A fitted model's guesses for materials that may not exist.

Calculations on SrTe3Se [P4/nmm, no. 129] with ML-r²SCAN+rVV10, from the Fermi surface yield an average plasma frequency ωp of 7.0 eV.

With ML-hybrid DFT (HSE06), we obtain for RhNi3SnTe (rhodium nickel tin telluride) [Pmn21, no. 31] an estimated band gap of 0.0 eV.

With ML-r²SCAN+rVV10, we obtain for Ba2SiSe3S [P21/m, no. 11] a conduction-band effective mass of 0.8 m₀.

Calculations on LaIr4Zn [P-6m2] with ML-DFT (r2SCAN) yield an elastic shear modulus of 82 GPa.

Calculations on melt-quenched amorphous As19Te16Se65 (at.%) with ML-r²SCAN+D3 (remark: a learned potential made the glass) yield an estimated band gap excluding tail states of 1.4 eV.

Calculations on Na3AsSe4 [I-43m] with ML-DFT (r2SCAN) yield a r2SCAN high-frequency relative permittivity of 5.3.

With ML-HSE06 + SOC, we obtain for the AlxGa1−xP (x = 0.6875)/GaAs1−xSbx (x = 0.5) heterojunction grown on InP(001) (remark: this method failed a lab check) a VBO (Al0.6875Ga0.3125P relative to GaAs0.5Sb0.5) of -0.8 eV.

Calculations on Na2TiN2 [Ibca] with ML-DFT (r2SCAN) yield an estimated band gap of 2.0 eV.